amorphous La21Si19.3O38.8N20.9 by ML-DFT (r2SCAN) (remark: a learned potential made the glass) -> per-atom formation energy -2.67 eV atom⁻¹
orthorhombic GaORh (space group No. 62), (112) face by ML-DFT (r2SCAN) -> work function φ 4.75 eV
Au (111) contact to ZrS2 monolayer by ML-r2SCAN+rVV10 -> work of separation without relaxation 0.62 J m⁻²
amorphous B-Fe-Co-Bi (29 at.% Fe, 22 at.% Co and 11 at.% Bi, balance B) by ML-DFT (r2SCAN) (remark: a learned potential made the glass; the modulus is about 15% above a fully relaxed glass's) -> modulus of elasticity in tension 136 GPa